All results below come from a machine-learned surrogate that estimates what the named method would give; none is a calculation or measurement. Some random noise has been added.

This section concerns the Te_Ge substitutional defect at the boundary between Ge(111) and a film of TaGe2 (remark: an idealized interface), whose segregation energy (energy change on moving the dopant from inside the semiconductor to its most stable interface site) in surrogate r2SCAN is -2.3 eV.
In the case of an interstitial Mn atom attached to a vacancy whose nearest neighbours include three Be in Si (Fd-3m) (remark: all defects neutral), the stepwise interstitial binding energy from surrogate HSE06 is 2.5 eV.
Entry for the B-on-Si substitution at the buried interface of NbNi3-covered SiGe(001) (remark: an idealized interface): surrogate r2SCAN segregation energy per atom (most stable interface position minus a position inside the semiconductor) = -0.5 eV.
According to surrogate HSE06, the binding energy (energy released when two neutral defects form a neutral pair) for Re at a site normally held by Ge and interstitial Hf in adjacent positions in the SiGe, ordered as zinc blende (the real alloy is random) lattice equals about 1.84 eV.
Note that the surrogate HSE06 pairwise binding energy for one vanadium atom in place of a host Si atom directly beside the Ni_Ge substitutional defect in SiGe (remark: all defects neutral) is 1.59 eV.
The surrogate HSE06 number for the pair binding energy of Fe substituting for W paired with the Al interstitial at nearest-neighbour distance in bulk 2H-WS2 (remark: all defects neutral) is about 2.2 eV.
With surrogate r2SCAN, the interface segregation energy (lowest-energy interface site minus semiconductor bulk site) for the Ti/Si(110) interface with Be at a site normally held by Si (remark: an idealized interface) is about -1.66 eV.
If surrogate HSE06 is used for one Ag atom in place of a host Ge atom directly beside a single Mn interstitial in SiGe (F-43m), the resulting pair binding energy (energy of the isolated neutral defects minus that of the neutral pair) is about 1.51 eV.
Going by surrogate r2SCAN, the bulk-to-interface segregation energy for the Mo/Si(110) heterointerface hosting a single N interstitial (remark: an idealized interface) should be -2.1 eV.
Entry for the Rh(001)/lithium niobate-type LiNbO3(11-20) boundary decorated with S at a coverage of 0.82 ML (remark: not checked against measurements): surrogate r2SCAN work of separation after relaxation = 0.1 J/m2.
The table lists the surrogate r2SCAN segregation energy (minimum dopant energy over interface sites minus its energy within the semiconductor) for S substituting for Si in the interfacial region of Sn/Si(001) (remark: an idealized interface) as -2.0 eV.
The pair binding energy that surrogate HSE06 assigns to the N_O substitutional defect immediately neighbouring substitutional Ga on the Si site in SiO2 (remark: all defects neutral) is 1.1 eV.
Result for interstitial Ta at the buried interface of ScSb (relaxed from COD 1527139)-covered Si(001) (remark: an idealized interface), surrogate r2SCAN level, interface segregation energy: about -1.8 eV.
The total complex binding energy (summed formation energies of the neutral constituents minus that of the neutral cluster) obtained with surrogate HSE06 for a dopant-vacancy complex of composition Sb2P2V in silicon is about 6.37 eV.
The surrogate r2SCAN functional places the minimum segregation energy (interface minus semiconductor interior, at the most favourable site) for the Sc/Ge(111) heterointerface hosting substitutional As on the Ge site (remark: an idealized interface) at about -2.2 eV.
